These calculated values have been blurred a little, so none is exact

formula; symmetry; system; theory; remark; result
4H-SiC; P63mc; nearest-neighbour pair of a vacant Si site and a single O interstitial; approximate HSE06; "v_Si–O_i(0) can rearrange into a lower defect; v_Si–O_i can rearrange into a lower defect; v_Si can rearrange into a lower defect"; binding energy evaluated at mid-gap 3.28 eV
monoclinic HfO2; -; first-neighbour pair formed by Y occupying one Hf site and C occupying one O site; approximate HSE06; "C_O–Y_Hf(+5) has rearranged away from the named sites; C_O–Y_Hf(+5) may not be converged; the host may rearrange around C_O(+6); C_O(+6) may not be converged; the host may rearrange around Y_Hf(+1)"; binding energy (positive if they attract) (Fermi level at the host's own trapped hole's level) 1.04 eV